Q: What does ML-r²SCAN+rVV10 give for the VRh₃(110) [Pm3̄m]/CuInSe₂(101) [I4̄2d] interface, fit 2?
A: The interface dipole is -0.7 eV.

Task: estimate the ML-hybrid DFT (HSE06) result for TlAs₃O₈ (No. 13).
Answer: predicted least direct gap 4.3 eV